Surrogate-model predictions

Compound, Functional, Remark, Result
LaAsTe (001) [Pnma]/CaMg₂As₂ (10-11) [P-3m1] junction, ML-r2SCAN+rVV10, -, work per unit area to separate the interface into two free surfaces 0.8 J/m2
R-3m HgIn(01-12) on P21/c MoO2(10-1), ML-r2SCAN+rVV10, -, work per unit area to separate the interface into two free surfaces 0.9 J/m2
Ac (111) [Fm-3m]/K₂PdCl₄ (100) [P4/mmm] junction, ML-r2SCAN+rVV10, this method failed a lab check: work of separation, work per unit area to separate the interface into two free surfaces 1.95 J/m2
Co(0001) on YB-ended YB2(11−21) (aluminium diboride structure), ML-r2SCAN+rVV10, "this method has passed no lab check, and failed one on pairs that react", reversible work per unit area to separate the interface into two free surfaces 3.87 J/m2
Pm-3m LaPb3(110) on P4132 Mo3Al2C(100), ML-r2SCAN+rVV10, -, work per unit area to separate the interface into two free surfaces 2.29 J/m2
AuI (001) [P4₂/ncm]/BaSnO₃ (100) [Pm-3m] junction, ML-r2SCAN+rVV10, -, work per unit area to separate the interface into two free surfaces 0.49 J/m2
CuAu(101) on N-ended TaN(0001) (tungsten carbide structure), ML-r2SCAN+rVV10, "this method has passed no lab check, and failed one on pairs that react", reversible work per unit area to separate the interface into two free surfaces 2.07 J/m2
CoSi (100) [P2₁3]/SrTl (100) [Pm-3m] junction, ML-r2SCAN+rVV10, -, work per unit area to separate the interface into two free surfaces 2.04 J/m2
I4/mmm Pt2Si(101) on I41/a BaWO4(101), ML-r2SCAN+rVV10, this method failed a lab check: work of separation, work per unit area to separate the interface into two free surfaces 0.52 J/m2
SiO₂ (110) [I-42d]/BeSe (110) [F-43m] junction, ML-r2SCAN+rVV10, -, work per unit area to separate the interface into two free surfaces 1.62 J/m2
Ta₆S (100) [C2/c]/BN (110) [F-43m] junction, ML-r2SCAN+rVV10, this method failed a lab check: work of separation, work per unit area to separate the interface into two free surfaces 2.19 J/m2
CoSi (100) [P2₁3]/ZnCl₂ (100) [Pna2₁] junction, ML-r2SCAN+rVV10, this method failed a lab check: work of separation, work per unit area to separate the interface into two free surfaces 0.89 J/m2